# Machine-learning estimates for known or invented materials

With ML-r²SCAN+rVV10, we obtain for P4/mmm FePt(101) on P3121 GeO2(10-10) a shortest distance across the interface of 1.9 angstrom.
Calculations on lanthanum stannate (100) [Fd-3m] covered by MgCu2(110) [Fd-3m] with ML-r²SCAN+rVV10 yield a shortest distance across the interface of 1.9 angstrom.
Calculations on silver aluminum sulfide (101) [I-42d] covered by tantalum diboride (10-11) [P6/mmm] with ML-r²SCAN+rVV10 yield a shortest distance across the interface of 2.1 angstrom.
Calculations on Pm-3m Ni3Si(111) on P4/mmm FePt(100), fit 2 with ML-r²SCAN+rVV10 yield a shortest distance across the interface of 2.4 angstrom.